Within ML-DFT (r2SCAN), the dilute limit of Al doping in Sc (space group P6/mmm) is found to have a heat of solution from its element of -1.02 eV.
The dilute limit of Mn doping in Co (space group P6_3/mmc) was studied in ML-DFT (r2SCAN), where its heat of solution from its element equals 0.21 eV.
Within ML-DFT (r2SCAN), the dilute limit of S doping in bcc Cr is found to have a heat of solution from its element of 1.29 eV.